# Properties predicted by machine learning (not calculations)

According to ML-r2SCAN, the iron–indium anti-site defect pair in InFe₃O₆ (P1̄) (charge: 0) has an energy required to interchange two atoms on nearby lattice sites of 0.6 eV.
At the ML-r2SCAN level, the lanthanum–yttrium anti-site defect pair in YLa₃O₆ (P2₁/m) (charge: 0) shows an energy required to interchange two atoms on nearby lattice sites of 0.1 eV.
At the ML-r2SCAN level, the copper–aluminum anti-site defect pair in Ni₂CuAl₃ (P4/mmm) (charge: 0) shows an energy required to interchange two atoms on nearby lattice sites of 0.7 eV.
According to ML-r2SCAN, Ni and Sn on each other's sites in Y8NiSn2 (C2/m) (charge: 0) has an energy required to interchange two atoms on nearby lattice sites of 1.0 eV.
According to ML-r2SCAN, the strontium–indium anti-site defect pair in Sr₆AgIn₅ (Cmmm) (charge: 0) has an energy required to interchange two atoms on nearby lattice sites of 1.2 eV.
At the ML-r2SCAN level, Sn and Ru on each other's sites in RuSn9O20 (C2/m) (charge: 0) shows an energy required to interchange two atoms on nearby lattice sites of -0.1 eV.
According to ML-r2SCAN+rVV10, the phosphorus–antimony anti-site defect pair in Ca₃SbP (P2₁/c) (charge: 0) has an energy required to interchange two atoms on nearby lattice sites of 0.4 eV.
According to ML-r2SCAN, the germanium–barium anti-site defect pair in BaCuGe (C2/m) (charge: 0) has an energy required to interchange two atoms on nearby lattice sites of 3.6 eV.
According to ML-r2SCAN+U, C and Ge on each other's sites in C2GeO4 (Pnma) (charge: 0) has an energy required to interchange two atoms on nearby lattice sites of 3.3 eV.
According to ML-r2SCAN, Pt and In on each other's sites in C2Pt2In (P42/mnm) (charge: 0) has an energy required to interchange two atoms on nearby lattice sites of 2.3 eV.
At the ML-r2SCAN level, the platinum–iron anti-site defect pair in FePtSb (Pnma) (charge: 0) shows an energy required to interchange two atoms on nearby lattice sites of 0.6 eV.
According to ML-r2SCAN, the zinc–iron anti-site defect pair in FeZn₄ (Pnnm) (charge: 0) has an energy required to interchange two atoms on nearby lattice sites of 0.4 eV.
At the ML-r2SCAN level, the antimony–nickel anti-site defect pair in CaNi₂Sb₂ (I4/mmm) (charge: 0) shows an energy required to interchange two atoms on nearby lattice sites of 2.5 eV.
At the ML-r2SCAN level, As and Ag on each other's sites in AgAsS (P213) (charge: 0) shows an energy required to interchange two atoms on nearby lattice sites of 1.7 eV.
According to ML-r2SCAN, the tantalum–carbon anti-site defect pair in ZrTa₂Ti₃Mo₆C₁₂ (Immm) (charge: 0) has an energy required to interchange two atoms on nearby lattice sites of 7.1 eV.
According to ML-r2SCAN, B and Ca on each other's sites in CaB2TeO6 (P-1) (charge: 0) has an energy required to interchange two atoms on nearby lattice sites of 4.1 eV.
According to ML-r2SCAN, the cadmium–carbon anti-site defect pair in C₁₃H₁₁CdNO₇ (P1̄) (charge: 0) has an energy required to interchange two atoms on nearby lattice sites of 3.1 eV.
At the ML-r2SCAN level, the platinum–manganese anti-site defect pair in Mn₉Ni₃Pt₂₀ (Ibam) (charge: 0) shows an energy required to interchange two atoms on nearby lattice sites of 0.3 eV.
According to ML-r2SCAN+rVV10, the antimony–yttrium anti-site defect pair in Y₅RuSb₂ (Pnma) (charge: 0) has an energy required to interchange two atoms on nearby lattice sites of 3.8 eV.
At the ML-r2SCAN level, As and In on each other's sites in In4As3N (P-43m) (charge: 0) shows an energy required to interchange two atoms on nearby lattice sites of 2.4 eV.
At the ML-r2SCAN level, the germanium–silicon anti-site defect pair in ordered NiGe₀.₇₅Si₀.₂₅ (P2₁/m) (charge: 0) shows an energy required to interchange two atoms on nearby lattice sites of 0.0 eV.
According to ML-r2SCAN, the germanium–rhodium anti-site defect pair in PrRhGe₂ (Immm) (charge: 0) has an energy required to interchange two atoms on nearby lattice sites of 1.6 eV.
At the ML-r2SCAN level, the hafnium–iron anti-site defect pair in Lu₃Hf₂Fe₄B (P1) (charge: 0) shows an energy required to interchange two atoms on nearby lattice sites of 1.2 eV.
At the ML-r2SCAN level, the aluminum–tantalum anti-site defect pair in AlTa₃O₉ (C2/c) (charge: 0) shows an energy required to interchange two atoms on nearby lattice sites of 1.7 eV.